# Neural-network predictions for materials that may not exist

formula; symmetry; method; ε(0)
BaCaMo2O8; I-4m2; ML-r2SCAN meta-GGA; 8.8
Li4P4O8N4H4·4H2O; P-1; ML-r2SCAN meta-GGA; 4.83
strontium metaborate (SrB2O4); Pbcn; ML-r2SCAN0; 6.32
KScTe2; R-3m; ML-r2SCAN meta-GGA; 14.1
F2Li2O4PV; Pna21; ML-r2SCAN+U and HSE06; 7.5
Ba3Mg3Zr2O8F4; P21; ML-r2SCAN meta-GGA; 18.5
CdAlBS4; I-4; ML-r2SCAN meta-GGA; 8.2
As2CuO7Sr; P21; ML-r2SCAN and HSE06; 8.3
As2Na3Y; P-3m1; ML-r2SCAN meta-GGA; 25.4
Bi2S9Sc4; Ama2; ML-r2SCAN and r2SCAN+rVV10; 26.3
Al3As4CuSeSn; P1; ML-r2SCAN and HSE06; 11.2
CCl3Cs4NO; I4mm; ML-r2SCAN and HSE06; 6.21